# Properties predicted by machine learning for real and hypothetical materials (not first-principles results)

amorphous AlSmO3 on monolayer WS2
functional: ML-r²SCAN with hybrid band edges
remark: a learned potential made the glass; this method failed a lab check; 4f levels left out
electron tunneling barrier: 2.77 eV

La2AlGe3 (space group Pmm2), neutral Ge vacancy, Ge-rich
functional: ML-r2SCAN
energy of formation: 0.34 eV

SrMnS2 (space group P21/c)
functional: ML-r2SCAN
bulk modulus: 48.2 GPa

amorphous Si13S87
functional: ML-r²SCAN+D3
remark: a learned potential made the glass
formation energy: -0.21 eV/atom

In0.5Ga0.5As0.9375Sb0.0625/InxAl1−xAs (x = 0.5), coherently strained to (001)-oriented InP
functional: ML-HSE06 + SOC
remark: this method failed a lab check
valence band offset (In0.5Ga0.5As0.9375Sb0.0625 relative to In0.5Al0.5As): 0.36 eV

Ca6TiO8 (space group No. 115)
functional: ML-r2SCAN
electron effective mass: 2.01 m0

Ca2Ga6PtO13 (space group No. 187)
functional: ML-HSE06
electronic dielectric constant: 3.68

Mg4AgIn7 (space group No. 166)
functional: ML-r2SCAN
predicted VBM–CBM gap: 0.00 eV

ZnSn2Sb2 (space group No. 12)
functional: ML-r2SCAN
predicted VBM–CBM gap: 0.00 eV

Bi3Ru electrode on amorphous ZrO2
functional: ML-r2SCAN
remark: a learned potential made the glass; this method failed a lab check
WF_eff: 4.30 eV

CrVN2 (space group No. 26)
functional: ML-r2SCAN
electrical resistivity at 300 K: 38.7 uOhm cm

Ba2RaCaTi4S12 (space group No. 12), (001) slab
functional: ML-r²SCAN+rVV10
γ_surf: 0.47 J/m2

C20H26O16Au2 (space group No. 2)
functional: ML-HSE06
predicted VBM–CBM gap: 3.49 eV

Ti(0001)/single-layer ZrSe2 contact
functional: ML-r²SCAN+rVV10 with HSE06 band edges
remark: this method failed a lab check
n-type Schottky barrier: 0.43 eV

In0.625Ga0.375As0.25P0.75/AlP on GaAs0.5Sb0.5(001)
functional: ML-HSE06 + SOC
remark: this method failed a lab check
conduction band offset (AlP relative to In0.625Ga0.375As0.25P0.75): -0.03 eV

HfYRuSn (space group No. 216)
functional: ML-r2SCAN
shear modulus G: 24.8 GPa

crystalline V3HfN4 electrode on amorphous HfO2
functional: ML-r2SCAN
remark: a learned potential made the glass
work of separation W_sep without relaxation: 2.00 J/m2

Er(TeO3)Cl (space group No. 13)
functional: ML-r2SCAN
effective mass of a hole (m*_h): 2.23 m0

a-Sb24Te60S16
functional: ML-r²SCAN+rVV10
remark: a learned potential made the glass
formation energy: 0.00 eV/atom

a-Y87H13 (density 3.112 g/cm³)
functional: ML-r²SCAN+rVV10
remark: a learned potential made the glass
Young's modulus: 87 GPa

Sc2Co12As7 (space group P-6)
functional: ML-r2SCAN
predicted VBM–CBM gap: 0.00 eV

CaRhSn3 (space group No. 107)
functional: ML-r2SCAN
shear modulus G: 18.9 GPa

Li2UGaFe2I5Cl9 (space group No. 19)
functional: ML-r²SCAN+U
effective mass of a hole (m*_h): 10.3 m0

Sr2CrO3 (space group Immm), (123) surface
functional: ML-r²SCAN+rVV10
E_vac − E_VBM: 2.86 eV

interface between V(110) and ZrN(001) (rock salt structure)
functional: ML-r²SCAN+rVV10
remark: this method failed a lab check
work of separation W_sep: 3.31 J/m2

film of amorphous Sc0.7B0.3O0.91N0.39 on Si
functional: ML-r²SCAN with hybrid band edges
remark: a learned potential made the glass; this method failed a lab check
electron tunneling barrier: 1.54 eV

amorphous SiO2/HfO2 with a dipole layer of Bi oxide
functional: ML-r2SCAN
remark: a learned potential made the glass; this method failed a lab check; the HfO2 is largely crystalline
Vth change: -0.719 V

Rb2Ra2O3 (space group No. 12)
functional: ML-r²SCAN+rVV10
static dielectric constant κ: 12.6

amorphous 71.7SiO2–21.4MgO–7Y2O3 (mol%)
functional: an ML model of a learned potential
dens.: 2.75 g/cm^3

interface between Ir(111) and La-terminated La2SiO5(010) (X1 oxyorthosilicate structure)
functional: ML-r²SCAN+rVV10
remark: this method failed a lab check
work of separation W_sep: 1.10 J/m2

SrPdBr6 (space group No. 15)
functional: ML-r2SCAN
bulk modulus: 16.3 GPa

RbNaNpCl6 (space group No. 163)
functional: ML-r²SCAN+rVV10
electron effective mass: 44 m0